Approximate values from a learned model for real and hypothetical materials (not calculations)

With ML-r²SCAN+rVV10, we obtain for amorphous Si94Ta6 oxynitride with 77% N (remark: a learned potential made the glass) a material density of 3.43 g cm⁻³.
Calculations on Zr3O4Te2 (space group P4/mmm) with ML-HSE06+D3 yield an electronic contribution to the dielectric constant of 8.0.
With an ML model of a dielectric-dependent hybrid with spin–orbit coupling, we obtain for the β-Al0.5In0.25Ga1.25O3/β-AlGa0.5In0.5O3 interface, pseudomorphic on β-Al1.25In0.5Ga0.25O3(−201) (remark: this method failed a lab check) a valence band offset E_v(β-Al0.5In0.25Ga1.25O3) − E_v(β-AlIn0.5Ga0.5O3) of -0.05 eV.
With ML-r²SCAN, we obtain for Eu2Ni2Ir (space group Immm) a shear modulus of 31.6 GPa.
Calculations on Si_i in Hg2SiS4 (space group Pnma) with ML-r²SCAN with HSE06 band edges (remark: further charges may be stable) yield a charge-state transition level (0/-) referenced to the VBM of 1.95 eV.
With ML-r²SCAN with hybrid band edges, we obtain for amorphous P0.7In0.3O2.2 on Si (remark: a learned potential made the glass; this method failed a lab check) a CBO (P0.7In0.3O2.2 minus Si) of 2.00 eV.
Calculations on a dilute Sn dopant in bcc Ca with ML-r²SCAN yield a heat of solution ΔH_sol from the pure element of -1.38 eV.
Calculations on Sc5B4N2H2 (space group R-3m) with ML-r²SCAN yield a plasma frequency of 3.42 eV.
Calculations on the (31-1) surface of Ca16OsSi7O32 (space group C2/m) with ML-r²SCAN yield a surface formation energy of 1.05 J/m2.
With ML-r²SCAN, we obtain for HfTa2AlB4 (space group P63/mmc) an incompressibility of 230 GPa.
With ML-r²SCAN, we obtain for HfFeC (space group P-62m) a plasma frequency of 2.43 eV.
Calculations on Sr3GeTe4 (space group Pmn21) with ML-HSE06 yield an estimated bandgap energy of 2.30 eV.
Calculations on ScNi2/GaN (10-10) with ML-r²SCAN yield a specific interface energy γ_i of 0.50 J/m2.
With ML-r²SCAN, we obtain for NaIrF6 (space group R-3) an E_f of -2.09 eV/atom.
Calculations on W_Ta in LaTa3O9 (space group C2/m) with ML-r²SCAN with HSE06 band edges (remark: further charges may be stable) yield a charge-state transition level (+/0) referenced to the VBM of 3.22 eV.
With ML-HSE06 with spin–orbit coupling, we obtain for the GaSb0.75As0.25/GaAs interface, pseudomorphic on GaAs(001) (remark: this method failed a lab check) a conduction band offset E_c(GaAs) − E_c(GaAs0.25Sb0.75) of -0.18 eV.